Values estimated by a neural network for materials that may not exist (not calculations):

Calculations on NaZn₂GaTe₄ (I-42m) with ML-r²SCAN+rVV10 yield a m_h of 0.59 mₑ.
With ML-HSE06 with spin-orbit coupling where it matters, averaged at 300 K, over all directions, we obtain for AgGeF₃ (P2₁/c) a ⟨m_h*⟩ (HSE06) of 3.00 mₑ.
With ML-r²SCAN+rVV10, we obtain for RaLiTeF (P4/nmm) a m_h of 0.94 mₑ.
With ML-DFT (r2SCAN), we obtain for Zn₂MoO₅ (P2₁/m) a m_h of 2.57 mₑ.
With ML-DFT (r2SCAN), we obtain for Y₂H₂TeO (P-3m1) a m_h of 0.39 mₑ.
With ML-r²SCAN+rVV10, we obtain for Sr5As4 (Cmce) a m_h of 0.70 mₑ.
Calculations on GeAs4S8 (F-43m) with ML-r²SCAN+rVV10, without spin-orbit coupling, averaged at 300 K, over all directions yield an average effective mass of holes of 0.78 mₑ.
Calculations on CsRb3PuVI3Br6 (P-1) with ML-r²SCAN+U+rVV10 yield a m_h of 13.7 mₑ.